* cubic C(100)/tetragonal CuInSe2(101): ML-r2SCAN+rVV10 with HSE06 band edges valence band offset (C relative to CuInSe2) -0.70 eV
* F-43m ZnSe(110) on I-42d CuInS2(101): ML-r2SCAN+rVV10 with HSE06 band edges valence band offset (ZnSe relative to CuInS2) -0.45 eV
* R-3m MgB9N(10-11) on Cm ScAl3N4(010) [wurtzite (11-20)]: ML-r2SCAN+rVV10 with HSE06 band edges valence band offset (MgB9N relative to ScAl3N4) 1.85 eV
* rhombohedral MgAl2Se4(0001)/orthorhombic GeS(100): ML-r2SCAN+rVV10 with HSE06 band edges valence band offset (MgAl2Se4 relative to GeS) -0.32 eV
* α-BiNbO4(010)/zinc-blende ZnTe(110): ML-r2SCAN+rVV10 with HSE06 band edges valence band offset (BiNbO4 relative to ZnTe) -2.04 eV
* Fm-3m NaCl(100) on C2/c PrNbO4(110), fit 2: ML-r2SCAN+rVV10 with HSE06 band edges (remark: 4f levels left out) valence band offset (NaCl relative to PrNbO4) -0.84 eV
* Pnnm RuP2(010) on P21/c Ba2TiO4(001), fit 2: ML-r2SCAN+rVV10 with HSE06 band edges valence band offset (RuP2 relative to Ba2TiO4) 1.16 eV
* rhombohedral KLaTe2(10-14)/orthorhombic Ta3N5(001): ML-r2SCAN+rVV10 with HSE06 band edges valence band offset (KLaTe2 relative to Ta3N5) 0.81 eV
* TiO2(110) [P4_2/mnm]/tetragonal Bi2OS2(001): ML-r2SCAN+rVV10 with HSE06 band edges valence band offset (TiO2 relative to Bi2OS2) -2.34 eV
* P-4m2 Ga2AsP(112) [zincblende (110)] on Pm-3m BaSnO3(100): ML-r2SCAN+rVV10 with HSE06 band edges valence band offset (Ga2AsP relative to BaSnO3) 2.29 eV
* tetragonal Cu2CdSiTe4(001)/fergusonite GdNbO4(22-1): ML-r2SCAN+rVV10 with HSE06 band edges (remark: 4f levels left out) valence band offset (Cu2CdSiTe4 relative to GdNbO4) 3.51 eV
* P-6m2 InSe(0001) on Pn-3m SiC2N4(110): ML-r2SCAN+rVV10 with HSE06 band edges valence band offset (InSe relative to SiC2N4) 1.86 eV
* P41212 SiO2(001) on Pm-3m SrZrO3(100): ML-r2SCAN+rVV10 with HSE06 band edges valence band offset (SiO2 relative to SrZrO3) -1.93 eV
* tetragonal ZrO2(101)/hexagonal InGaO3(10-10): ML-r2SCAN+rVV10 with HSE06 band edges valence band offset (ZrO2 relative to InGaO3) -0.55 eV
* tetragonal Ba3SiO5(110)/anti-Ruddlesden-Popper Ca4P2O(001): ML-r2SCAN+rVV10 with HSE06 band edges valence band offset (Ba3SiO5 relative to Ca4P2O) -2.31 eV
* benitoite-type BaTiSi3O9(0001)/hexagonal YCuO2(11-20): ML-r2SCAN+rVV10 with HSE06 band edges valence band offset (BaTiSi3O9 relative to YCuO2) -2.01 eV